- kesterite-type Ag2GeSe4Zn, Se vacancy: ML-r2SCAN with HSE06 band edges (remark: further charges may be stable) (+/0) thermodynamic transition level above the valence band edge 0.37 eV
- BaCo2S3 [P41212], K on Ba's site: ML-DD-RSH-CAM (remark: further charges may be stable) (+/0) thermodynamic transition level above the valence band edge 0.25 eV
- monoclinic LiNO3Si2 [No. 7], Li vacancy: ML-HSE06 hybrid DFT (remark: further charges may be stable) (+/0) thermodynamic transition level above the valence band edge 0.10 eV
- rhombohedral S2SiZn2 [No. 160], Pd incorporated on the Zn sublattice: ML-HSE06 hybrid DFT (remark: further charges may be stable) (+/0) thermodynamic transition level above the valence band edge 0.08 eV